# Estimates from a network trained on simulations for materials that may not exist

Q: What does ML-r2SCAN give for orthorhombic Ga2Ag2In in Cmmm?
A: The electrical resistivity at 300 K is 13.0 uOhm cm.

Q: What does ML-r2SCAN give for In2O3–SnO2–CaO glass (33.3 mol% In2O3, 53.3 mol% SnO2, 13.3 mol% CaO) (remark: a learned potential made the glass)?
A: The ε(0) is 15.2.

Q: What does ML-HSE06 give for triclinic Ti13Ag10Br2O3 in P-1?
A: The estimated electronic band gap is 0.00 eV.

Task: estimate the ML-r2SCAN+rVV10 with HSE06 band edges result for the hexagonal SrAs (10-10)/tetragonal LaOBr (001) heterojunction.
Answer: valence-band offset (film minus the substrate) 3.90 eV

Task: estimate the ML-r2SCAN on a learned potential's paths result for Ga migration by the vacancy mechanism in Ga in Cmce (path: the easiest).
Answer: diffusion energy barrier 0.23 eV

Task: estimate the ML-RPBE result for a (110)-oriented tetragonal Sc2B surface in I4/mcm.
Answer: work function 2.79 eV

Q: What does ML-r2SCAN give for orthorhombic Ba5Bi3O in Fmmm?
A: The estimated electronic band gap is 0.00 eV.

Task: estimate the ML-r2SCAN result for trigonal HfLi2Sn3B2O9N2 in P3.
Answer: formation enthalpy -2.08 eV/atom

Task: estimate the ML-r2SCAN+rVV10 result for TeO2–GeO2–Al2O3 glass (83.2 mol% TeO2, 11.6 mol% GeO2, 5.3 mol% Al2O3) (remark: a learned potential made the glass).
Answer: gravimetric density 5.26 g/cm3

Task: estimate the ML-r2SCAN+rVV10 result for Ce (001) on a B-terminated Mo2B (001) substrate (remark: this method failed a lab check).
Answer: reversible work per unit area to separate the interface into two free surfaces 3.53 J m⁻²

Q: What does ML-r2SCAN+rVV10 give for CrAsO4 in C2/m (at 300 K)?
A: The isotope-pure lattice thermal conductivity (LTC) is 27.3 W/m·K.

Q: What does ML-HSE06 give for monoclinic Na2Cu4As2S5 in C2/m?
A: The estimated electronic band gap is 1.71 eV.